compound & space group & system & functional & upper cut-off frequency enclosing 50% of the integrated spectral thermal conductivity κ(ω) [cm-1] \\
\hline
Be$_{3}$Zn$_{5}$HgS$_{9}$ & Imm2, no. 44 & at 300 K & ML-r2SCAN & 41.0 \\
Bi$_{4}$Ge$_{6}$O$_{17}$Se & P1, no. 1 & at 300 K & ML-r2SCAN & 30.4 \\